Machine-learning estimates, not calculations

We ran ML-predicted r2SCAN+rVV10 on Pmmn RuB2(001) on I4/mcm Mo5Si3(110) and found that its interface separation energy is 4.84 J/m^2.
When the Co(111) (Fm-3m)/YNiSb(100) (F-43m) interface is calculated with ML-predicted r2SCAN+rVV10 (remark: this method failed a lab check: work of separation), the interface separation energy is 2.28 J/m^2.
When the NiS(11-20) (R3m)/LaRu2(110) (Fd-3m) interface is calculated with ML-predicted r2SCAN+rVV10, the interface separation energy is 2.68 J/m^2.
We ran ML-predicted r2SCAN+rVV10 on the PbBrF(001) (P4/nmm)/SiC(110) (F-43m) interface and found that its interface separation energy is 0.44 J/m^2.
We ran ML-predicted r2SCAN+rVV10 on the Li(110) (Im-3m)/CoSn2(110) (I4/mcm) interface and found that its interface separation energy is 1.82 J/m^2.
When P63/mmc Ti2AlN(0001) on Fm-3m LaH2(111) is calculated with ML-predicted r2SCAN+rVV10, the interface separation energy is 2.17 J/m^2.
When the Cd(0001)–SiO2(101) (α-cristobalite type) interface is calculated with ML-predicted r2SCAN+rVV10 (remark: this method failed a lab check: a work of adhesion's change between two substrates), the work of interfacial separation per unit area is 0.27 J/m^2.
We ran ML-predicted r2SCAN+rVV10 on P63/mmc Ti2GaN(0001) on P63/mmc Be(0001) and found that its interface separation energy is 4.56 J/m^2.